Machine-learning estimates, not calculations

| compound | theory | remark | interfacial work of separation [J m⁻²] |
|---|---|---|---|
| cubic PtSn2(110)/tetragonal PdS(110) interface | ML-estimated r2SCAN+rVV10 | this method failed a lab check: work of separation | 1.37 |
| Pnma Cr3C2(001) on P-3m1 MgBr2(0001) | ML-estimated r2SCAN+rVV10 | this method failed a lab check: work of separation | 0.38 |
| TiSi2(021) (Cmcm)/cubic RuAl(110) interface | ML-estimated r2SCAN+rVV10 | - | 4.01 |
| MgCu2-type HfMo2(100)/PbFCl-type NdSF(001) interface | ML-estimated r2SCAN+rVV10 | this method failed a lab check: work of separation | 2.38 |
| tetragonal Ba2Nb5O9(001)/tetragonal AgIn5Se8(001) interface | ML-estimated r2SCAN+rVV10 | this method failed a lab check: work of separation | 1.04 |
| cubic SrTiO3(100)/rhombohedral Sr2NI(11-20) interface | ML-estimated r2SCAN+rVV10 | - | 1.41 |
| anti-CdI2-type Nb2C(01−11) covered by RuAl(110) | ML-estimated r2SCAN+rVV10 | this method has passed no lab check, and failed one on pairs that react | 4.18 |
| antifluorite Rh2P(111)/cubic Si(111) interface | ML-estimated r2SCAN+rVV10 | this method failed a lab check: work of separation | 3.01 |